Output of a DFT surrogate (not simulated directly):

Formula & Space group & System & Method & Remark & Result \\
\hline
monoclinic bismuth sulphide & C2/m & migration of the S vacancy, ion charge: -2, path: the easiest & ML-HSE06 on a learned potential's paths & - & migration barrier 0.91 eV \\
amorphous Zr0.8Y0.2O1.9/1L WS2 interface & - & - & ML-r2SCAN with hybrid band edges & a learned potential made the glass; this method failed a lab check & electron barrier 1.82 eV \\
hexagonal Rb6CdSi2O8 & P6_3mc & - & ML-HSE06+D3 & - & formation energy -2.09 eV per atom \\
orthorhombic CZGeS & Fmmm & - & ML-r2SCANh & without LO-TO splitting & highest zone-center phonon 397 cm⁻¹ \\
1L α-In2Se3 (octahedral In down) on a RhTe2 electrode & - & - & ML-r2SCAN+rVV10 with HSE06 band edges & this method failed a lab check & electron barrier -0.15 eV \\
orthorhombic Mg6TaV2Bi3N12 & Pmn2_1 & - & ML-DFT (r2SCAN) & - & electronic permittivity by r2SCAN 6.39 \\
perovskite gadolinium scandium oxide & - & - & ML-DFT (r2SCAN) & without LO-TO splitting & highest zone-center phonon 667 cm⁻¹ \\
Ba3PdO5 & I4/mcm & - & ML-r2SCAN+U & - & estimated band gap 0.35 eV \\
Al(111) on PbO(001) (litharge structure) & - & - & ML-r2SCAN+rVV10 & this method failed a lab check & work of separation 0.41 J/m² \\
monoclinic CuGa5Te8 & C2 & - & ML-r2SCAN+rVV10 & - & hole mass 0.52 m_e \\
In0.875Ga0.125P/ZnS0.5Se0.3125Te0.1875 on GaAs(110) & - & - & ML-HSE06 with spin–orbit coupling & this method failed a lab check & hole barrier from the first layer into the second 0.49 eV \\
rhombohedral CuGeSiTe & R3m & - & ML-r2SCAN+rVV10, quasi-harmonic to first order & - & mean linear thermal expansion at 300 K by r2SCAN 7.1 10⁻⁶/K \\
tetragonal CeIN2Se & I4mm & - & ML-DFT (r2SCAN) & - & estimated band gap 0.38 eV \\
P-6m2 WN(0001) on Pnma BaBr2(100) & - & - & ML-r2SCAN+rVV10 with HSE06 band edges & this method failed a lab check & electron barrier 1.89 eV \\
trigonal Y2Ti7As4Pd7 & P-3m1 & - & ML-DFT (r2SCAN) & - & bulk modulus 135 GPa \\
In in the Cu matrix (T = 500 K) & - & - & ML-DFT (r2SCAN) & - & free energy of segregation to grain boundaries -0.56 eV \\
monoclinic Hf4S3 (001) surface & P2 & - & ML-DFT (r2SCAN) & - & work function 3.68 eV \\
tetragonal GaInSbAs & P4/mmm & - & ML-r2SCAN+rVV10 & without LO-TO splitting & highest zone-center phonon 186 cm⁻¹ \\
tetragonal BaGe2Se6 & I4_1/amd & point defect V_{Se} & ML-r2SCAN with HSE06 band edges & further charges may be stable & transition level above valence band (+1/0) 0.41 eV \\
hexagonal Ti3GeC2 (10-10) surface & P6_3/mmc & - & ML-DFT (r2SCAN) & - & surface energy 1.99 J/m² \\
cubic TiPt2 (110) surface & Fd-3m & - & ML-DFT (r2SCAN) & - & adsorption energy of O by r2SCAN -1.84 eV \\
Li3PO4 & Pmn21 & Cu on Li's site & ML-hybrid DFT (HSE06) & further charges may be stable & transition level above valence band (+1/0) 2.28 eV \\
Cu2Zr7O16 & Fddd & (013) surface, from the bulk band edges & ML-hybrid DFT (HSE06) & - & ionization energy 7.29 eV \\
orthorhombic Pr3Ti2Ge3 & Cmcm & - & ML-hybrid DFT (HSE06) & 4f levels left out & estimated band gap 0.00 eV \\